Estimates from a network trained on simulations for known or invented materials (not simulated directly).

Ba4Mg3Cd3S4O6 (I222) (at 300 K) was studied in ML-r²SCAN, where its coherences' conductivity κ_C as a percentage of total lattice thermal conductivity equals 18.8.